Estimates, from a fitted model

# ML-estimated bandgap [eV]; ML-estimated modulus of compression [GPa]
CsCd₃PSe₆ | 2.26, 25
H₆SnNOBr₃ | 3.07, 14
In0.7Ga0.7As0.3P0.3 | 0.76, 55
Hf₂Se₃O | 1.51, 58
Cd₀.₉₈₉Ag₀.₀₁₁O | 2.43, 150
Mg₂AgHg₃BiTe₇ | 0.71, 36
LuV2GaO8 | 3.16, 150
AgCd₂InS₄ | 1.87, 55
CsZrInGe₂S₈ | 2.50, 25
Al₀.₅₈Ga₀.₄₂N | 4.71, 200
ScVCu2O6 | 2.26, 90
Rb₂Li₂Eu₃Se₅ | 1.89, 30
BaNiSeF | 1.38, 63
As0.14Ga0.878In0.122Sb0.86 | 0.60, 58
Ce0.4Tb0.6Br3 | 3.36, 27
SrEu₆Cd₅Sb₂As₆ | 0.67, 46
CaP₄O₁₁ (space group P6₃22, no. 182) | 7.64, 56
MnCu₂Sn₀.₀₈Ge₀.₉₂S₄ | 2.16, 79
Zn₀.₉₆Y₀.₀₄O | 3.26, 140
La₄GaFeS₉ | 1.69, 61
chalcopyrite CdSnSb₂ | 0.10, 48
Tb₀.₀₁Eu₀.₀₁Gd₀.₉₃₁Lu₀.₀₄₉AlO₃ | 7.04, 200
CaZrO₀.₁₁S₂.₈₉ | 2.16, 76
Sr1.96Bi0.04FeNbO6 | 2.11, 160
Ga₁.₄₈Sb₀.₅₂Se₀.₁₅ | 0.70, 52
Bi₁.₃₄Sb₀.₆₆Se₂S | 0.63, 42
Cs₂SrP₄O₁₂ | 7.35, 33
PrP2.7Cl0.3O9 | 7.07, 61
Sr₀.₁₃Pb₀.₈₇S | 1.09, 50
BaCaAg₂P₂ | 1.11, 58
Ba₂Zn₁.₈Ni₁.₂P₁₀O₃₀ | 5.34, 59
K₂.₈₈Na₀.₁₂Sb | 1.14, 14